Wherever a method is named below, the value is a machine-learned estimate of what it would give, not a calculation or measurement. Some random noise has been added.

This section concerns SiGe (F-43m) containing a single Sr atom replacing Ge and Ba on the Si sublattice as nearest neighbours, whose pair stabilization energy (energy saved by combining two neutral defects into a neutral complex) in ML-HSE06 is 2.6 eV.
The ML-HSE06 value of the interstitial trapping energy for one W atom in an interstitial position attached to the vacancy-dopant cluster PV in germanium (remark: all defects neutral) is 3.8 eV.
For interstitial Nb added to a dopant-vacancy complex of composition Sb3V in silicon (remark: all defects neutral), the binding energy of the added interstitial expected from ML-HSE06 is 1.61 eV.
For the defect binding energy (pair and separate parts all uncharged, positive means bound) of P occupying one Si site next to one Co atom in place of a host Si atom in SiGe (F-43m), ML-HSE06 yields 1.5 eV.
Our ML-HSE06 estimate of the attachment energy (one extra neutral interstitial joining a neutral cluster, positive if bound) for one vanadium atom in an interstitial position held at a vacant site bordered by one Zn in substitutional positions in Ge is 3.0 eV.
Note on the Ta interstitial immediately neighbouring Ba occupying one Si site in silicon: neutral-state binding energy with ML-HSE06 is about 2.6 eV.
Entry for a vacancy whose nearest neighbours include one Ge and one Se in silicon: ML-HSE06 total association energy (energy released when the vacancy and all dopants come together, all species neutral) = 3.34 eV.
ML-HSE06 binding energy (energy released when two neutral defects form a neutral pair) for the 1NN complex of Ba on the Ge sublattice with a single Ag atom replacing Ge in SiGe: about 0.85 eV.
The ML-HSE06 functional places the stepwise interstitial binding energy for one Al atom in an interstitial position added to a vacancy decorated with two In on adjacent substitutional sites in Si (remark: all defects neutral) at 3.4 eV.
Checked the ML-HSE06 defect-pair binding energy (all species neutral, positive for attraction) for substitutional Au immediately neighbouring the Ru_i defect in silicon and got 1.43 eV.
ML-HSE06 | SiGe, ordered as zinc blende (the real alloy is random) containing substitutional Br on the Ge site and one F atom in place of a host Ge atom as nearest neighbours | neutral-pair binding energy | about 2.6 eV
For substitutional C adjacent to Cd on the Si sublattice in Si, the ML-HSE06 neutral-pair binding energy (positive when the pair is more stable than its separate neutral parts) is about 1.1 eV.
Checked the ML-HSE06 sequential binding energy (energy with which the preformed neutral cluster holds one further neutral interstitial) for germanium containing interstitial Hf attached to a complex of one vacancy and three Si on adjoining lattice sites and got 3.6 eV.
With the ML-HSE06 functional, the pair binding strength (energy by which the neutral pair lies below its separate neutral constituents) for H occupying one Ge site immediately neighbouring an interstitial O atom in germanium works out to 1.6 eV.
